Crystal  Symmetry  Theory  633 nm reflectance [%]
BaNb₃In₄Cu₂Ir  P1  ML-r²SCAN  53.7
Au₆GaSn  P4/mmm  ML-r²SCAN  76.2